{"compound": "CdInAsS", "space_group": "R3m", "system": "Ge on As's site", "method": "ML-DD-RSH-CAM", "remark": "further charges may be stable", "transition level above valence band (0/-1) [eV]": 0.36}